Estimates, from a fitted model

For each compound: ML-estimated bandgap [eV]; ML-estimated thermal conductivity [W/m·K]; ML-estimated Young's modulus [GPa]; ML-estimated high-frequency relative permittivity; ML-estimated highest Raman-active frequency [THz]
K$_{0.8}$Rb$_{0.2}$YS$_2$ is 3.9, 3.30, 71, 4.42, 8.62
AgTl$_{0.1}$In$_{0.9}$Se$_2$ is 1.2, 0.68, 37, 7.7, 6.52
Sr$_4$Ga$_4$SnSe$_{12}$ is 2.3, 0.70, 48, 5.6, 8.90
Nd$_2$CdS$_4$ is 2.4, 1.90, 64, 5.8, 9.53
As0.02P0.98 is 0.46, 16.9, 48, 9.8, 14.8
NaCaSb is 1.4, 2.18, 53, 8.0, 6.42
KAgZrS$_3$ (Cmcm) is 1.8, 0.91, 55, 6.5, 10.1
Te$_3$PS$_2$ is 1.3, 1.29, 25, 9.6, 14.4
ZrSe$_{1.98}$S$_{0.02}$ is 1.1, 5.5, 57, 9.7, 7.87
Ho$_{0.9}$Ce$_{0.1}$HSe is 1.7, 2.61, 130, 7.6, 27.0
Cu$_{0.88}$Ag$_{0.12}$In$_5$S$_8$ is 1.4, 2.76, 64, 6.7, 10.7
Ti$_3$Ag$_2$O$_8$ is 2.1, 2.80, 140, 6.0, 22.7
ErTeI is 2.2, 1.55, 33, 5.8, 5.19
Cs$_4$MnCl$_6$ is 5.4, 0.67, 21, 2.65, 6.50
AgY$_2$I$_7$ is 3.4, 0.465, 20, 4.34, 5.39
Cs3As1.31Bi0.69Cl9 is 2.9, 0.332, 19, 3.71, 9.96